Surrogate-model predictions

Within ML-estimated r2SCAN, Si-site Hf with an adjacent Si vacancy carrying total charge -1 in Si (diamond-cubic) is found to have a long-range migration barrier of 2.33 eV.

Within surrogate r2SCAN, interstitial Zr atoms in the 0 charge state in Si3N4 (space group P63/m) (β-phase) is found to have a rate-limiting migration barrier of 0.56 eV.